Surrogate-model predictions for materials that may not exist (not calculations):

| crystal | symmetry | theory | effective hole mass [mₑ] |
|---|---|---|---|
| monoclinic KNa$_{2}$PbF$_{8}$ | P2/m, monoclinic | ML-DFT (r2SCAN) | 20.4 |
| trigonal Er$_{2}$Lu$_{4}$S$_{9}$O$_{36}$ | P3$_{2}$, trigonal | ML-DFT (r2SCAN) | 34 |
| hexagonal Ca$_{4}$OF$_{6}$ | P6$_{3}$mc, hexagonal | ML-DFT (r2SCAN) | 13.3 |
| monoclinic PbIrTeO$_{6}$ | C2, monoclinic | ML-DFT (r2SCAN) | 2.92 |
| tetragonal GaAl$_{2}$As$_{3}$ | I$\bar{4}$m2, tetragonal | ML-r2SCAN+rVV10 | 0.50 |
| triclinic C$_{12}$H$_{18}$MnO$_{14}$S$_{2}$ | P$\bar{1}$, triclinic | ML-r2SCAN+U | 11.5 |
| triclinic P$_{14}$H$_{8}$O$_{2}$N$_{2}$Br$_{2}$ | P$\bar{1}$, triclinic | ML-r2SCAN+rVV10 | 2.29 |
| monoclinic SBrCl$_{3}$ | Cc, monoclinic | ML-r2SCAN+rVV10 | 3.12 |
| orthorhombic ZrSiS$_{3}$Se | Cmc2$_{1}$, orthorhombic | ML-r2SCAN+rVV10 | 0.82 |
| triclinic Ge$_{10}$H$_{14}$NaGa$_{5}$O$_{3}$ | P$\bar{1}$, triclinic | ML-r2SCAN+rVV10 | 0.93 |
| monoclinic PbIrF$_{6}$·2H$_{2}$O | P2$_{1}$/c, monoclinic | ML-DFT (r2SCAN) | 10.3 |
| orthorhombic SrYAuS$_{3}$ | Cmcm, orthorhombic | ML-DFT (r2SCAN) | 0.90 |